## In0.6875Ga0.3125As/GaAs0.8125Sb0.1875 on GaAs(001)
ML-HSE06 + SOC results
remark: this method failed a lab check
conduction band offset Ec(GaAs₀.₈₁₂₅Sb₀.₁₈₇₅) − Ec(In₀.₆₈₇₅Ga₀.₃₁₂₅As): 0.50 eV

## YAlCuO₄ (121) [#74]
ML-r²SCAN+rVV10 results
surface energy σ: 1.33 J m-2

## amorphous AlHfON (28.3 at.% Al, 14.6 at.% Hf, 28.6 at.% O and 28.6 at.% N)
ML-r²SCAN results
remark: a learned potential made the glass
static k value: 14.4

## Ni₉Ge₄B₂ [#121]
ML-r²SCAN results
rigidity modulus: 68 GPa

## HfOs deposited on AlGaAs₂ (001)
ML-r²SCAN with HSE06 band edges results
remark: this method failed a lab check
Schottky barrier Φn: 0.83 eV

## In₆Be₄Y₄Ca₃O₂₂ [#14]
ML-HSE results
electronic contribution to the dielectric constant: 3.77

## Ba2CaMn9Ge3 [P-1]
ML-r²SCAN results
predicted band gap: 0.00 eV

## NaSbO3/PbTi0.25Ge0.75O3 on BiSc0.25In0.75O3(001)
an ML model of a dielectric-dependent hybrid + SOC results
remark: this method failed a lab check
conduction band offset Ec(PbTi₀.₂₅Ge₀.₇₅O₃) − Ec(NaSbO₃): 1.11 eV

## ThTe₂Br₂ bilayer
ML-r²SCAN+rVV10 results
remark: this method failed a lab check
work of adhesion: 0.229 J m-2

## BiCeO₄ [#15], T = 300 K
ML-r²SCAN results
phonon thermal conductivity of the isotopically pure crystal: 3.21 W/(m K)

## cubic AlP (110) deposited on orthorhombic Sb₂Se₃ (100)
ML-r²SCAN+rVV10 with HSE06 band edges results
valence band offset Ev(AlP) − Ev(Sb₂Se₃): -0.12 eV

## Tl₂Nb₂S₃O₃ [#198]
ML-HSE results
electronic contribution to the dielectric constant: 6.18

## Rh2Si [Pnma], (010) surface
ML-r²SCAN results
r²SCAN adsorption energy of F: -0.74 eV

## YAu deposited on CdS (0001)
ML-r²SCAN results
γ_int: -1.75 J m-2

## CaZnRuO4 [P21], (112) surface, from the bulk band edges
ML-r²SCAN results
VBM depth below vacuum: 4.84 eV

## Ag2ScInO4 [P-3m1], Zr on Sc's site
ML-DD-RSH-CAM results
remark: further charges may be stable
trap level Et − Ev (1+/0): 2.88 eV